Estimates for ideal, clean interfaces

{"compound": "TaN(10-10) [P-6m2]/GeSe(100) [Pnma] stack", "method": "estimated r2SCAN+rVV10", "remark": "this method failed a lab check: work of separation", "work of separation [J/m²]": 0.62}